Formula & Space group & Functional & Remark & Result \\
\hline
barium cobalt oxide Ba$_4$Co$_3$O$_{10}$ & Cmce & ML-r2SCAN meta-GGA & - & shear modulus of elasticity 48.4 GPa \\
VBa$_2$OF$_6$ & C222$_1$ & ML-r2SCAN+U & without LO-TO splitting & highest phonon wavenumber at q = 0 (without LO–TO splitting) 917 cm^-1 \\